Estimates only: a machine-learned model predicted what each named method would give, and no value below is a calculation or measurement. Some random noise has been added.

Property: total neutral-cluster binding energy; system: a monovacancy with three P and one Mg substituted in its first shell in Ge; ML-predicted HSE06 value: about 6.5 eV.
Result for the Pb (001)/Pd2Si (10-11) interface with nitrogen at a coverage of 1 ML (remark: this method has passed no lab check, and failed one on pairs that react), ML-predicted r²SCAN+rVV10 level, relaxed film-substrate work of separation: about 1.83 J m-2.
Next is Ta (110) on baddeleyite-structured HfO2 (-111) with a sheet density of 4.6e14 nitrogen atoms per cm² between them (remark: this method failed a lab check: a work of adhesion's change between two substrates), where ML-predicted r²SCAN+rVV10 puts the work of separation at about 1.6 J m-2.
Note on one hydrogen atom in an interstitial position at the interface of SiGe (001) with an overlayer of ScTaO4 (remark: an idealized interface; a learned potential made the glass): best-site segregation energy (interface minus semiconductor interior) with ML-predicted r2SCAN is -0.75 eV.
In ML-predicted r2SCAN, the impurity-modified work of separation associated with In (101) on Al-terminated Ti2AlN (0001) with 1/4 ML of carbon between them (remark: not checked against measurements) is 1.0 J m-2.
Next is interstitial O next to interstitial S in diamond-cubic Ge (Fd-3m), where ML-predicted HSE06 puts the binding energy (energy released on pairing) for neutral defects at 0.85 eV.
Our ML-predicted HSE06 estimate of the binding energy for neutral defects (energy released on pairing) for Mn on Si's site next to Y on Si's site in zinc-blende SiGe (F-43m, an ordered alloy) is about 0.81 eV.
ML-predicted HSE06 binding energy (positive if they attract) (between neutral defects) for the La–F complex (La_Ge–F_Si) in zinc-blende Si₀.₅Ge₀.₅ (F4̄3m, No. 216, ordered alloy structure): about 4.00 eV.
Modelling a vacancy with two C and two As on neighbouring lattice sites in diamond cubic elemental silicon (Fd-3m) with ML-predicted HSE06, one finds that the total binding energy (neutral cluster relative to all its separate neutral parts, positive if bound) is 4.8 eV.
We report the ML-predicted r2SCAN interfacial segregation energy for the Ti3Pt5/Si (110) interface with the zirconium interstitial (remark: an idealized interface) as about -3.0 eV.
The table lists the ML-predicted HSE06 incremental binding energy (separate cluster and interstitial minus the combined complex, all neutral) for the lithium interstitial attached to a monovacancy with four Ga substituted in its first shell in diamond-cubic Ge (Fd-3m) as 1.4 eV.
Checked the ML-predicted r2SCAN segregation energy per dopant atom for fluorine at an interstitial site in the interfacial region of WNi4 (relaxed from COD 1523560)/Si (111) (remark: an idealized interface) and got -1.71 eV.
When Pt (111) on Ni2B (101) with 1/4 ML of boron where the two meet (remark: this method has passed no lab check, and failed one on pairs that react) is treated with ML-predicted r²SCAN+rVV10, the relaxed separation energy per unit area is about 4.27 J m-2.
Turning to the carbon-on-Si substitution at the boundary between Si (001) and a film of Ta2Si (CuAl2 type) (remark: an idealized interface), the ML-predicted r2SCAN segregation energy (dopant energy at the best interface site minus that inside the semiconductor) amounts to -1.0 eV.
The ML-predicted r2SCAN prediction for the energy of segregation (dopant at the optimal interface site minus dopant in the semiconductor) of the zinc-on-Si substitution at the interface of Si (111) with an overlayer of NiGe (MnP type) (remark: an idealized interface) is about -1.3 eV.
Estimated best-site segregation energy (interface minus semiconductor interior) for the Ru_i defect at the interface of ZrH (relaxed from COD 1540981) on Si (110) (remark: an idealized interface) (ML-predicted r2SCAN): -2.58 eV.
In the ML-predicted HSE06 description of a Sr_Ge-Sc_Ge pair in zinc blende Si₀.₅Ge₀.₅ (ordered arrangement of the alloy atoms), the binding energy (positive if they attract) (between neutral defects) is about 1.5 eV.
